# Neural-network predictions for materials that may not exist

formula & functional & remark & result \\
\hline
ScP/InAlAs2(001) Schottky contact & ML-r2SCAN with HSE06 band edges & this method failed a lab check & n-type Schottky barrier 0.62 eV \\
MgSe–InxAl1−xSb (x = 0.875) heterointerface on a (110) InP substrate & ML-HSE06 + SOC & this method failed a lab check & VBO (MgSe relative to In0.875Al0.125Sb) -2.49 eV \\